Rough figures, taken from calculations and perturbed at random

Calculations on a nearest-neighbor Nb_Hf–F_O pair in monoclinic HfO₂ in P2₁/c with approximate HSE06 hybrid DFT yield an E_bind (F_O• + Nb_Hf′ -> (F_O–Nb_Hf)×, isolated defects minus complex) of 0.21 eV.

With approximate HSE06 hybrid DFT, we obtain for Sc on Si's site next to vanadium (V, which isn't a vacancy) on Si's site in 4H-SiC in P63mc an E_bind (Fermi energy at mid-gap, isolated defects minus complex) of 0.2 eV.

Calculations on a nearest-neighbor Gaᵢ–P_N pair in GaN with approximate HSE06 hybrid DFT yield an E_bind (P_N× + Gaᵢ• -> (P_N–Gaᵢ)•, isolated defects minus complex) of 0.66 eV.

Calculations on Mg on Hf's site next to Sc on Hf's site in HfZrO4 in Pc (an ordered alloy) with approximate HSE06 hybrid DFT yield an E_bind (Fermi energy at mid-gap, isolated defects minus complex) of -0.05 eV.